Approximate values from a learned model for real and hypothetical materials (not first-principles results)

Compound  Symmetry  Functional  Reflectance (633 nm) [%]
intermetallic Sc$_{2}$FeGa$_{5}$  I4mm  ML-r²SCAN  60.2
La2GeTe  I41/amd  ML-r2SCAN+rVV10  33.2
ScNi3MoRh5  Pm-3m  ML-r²SCAN  67.4
TbCo2Ni2B  Cmm2  ML-r²SCAN  60.3
AuIr$_{6}$Cu$_{3}$CoGa$_{3}$  Cm  ML-r²SCAN  59.8
Sc2IrPdAl4  Amm2  ML-r²SCAN  56.0
calcium gold silicide CaAu$_{2}$Si$_{2}$  I4/mmm  ML-r²SCAN  41.7
MoTa$_{2}$SeS$_{5}$  Cm  ML-r2SCAN+rVV10  26.4
scandium lutetium palladium silicide Sc$_{2}$LuPd$_{4}$Si$_{4}$  Immm  ML-r²SCAN  49.6
strontium nickel technetium germanide SrNiTcGe  R3m  ML-r²SCAN  50.6
intermetallic Sc$_{4}$PtAl$_{3}$  P4/mmm  ML-r²SCAN  58.3
Ca3Zn3Al  C2/m  ML-r²SCAN  67.6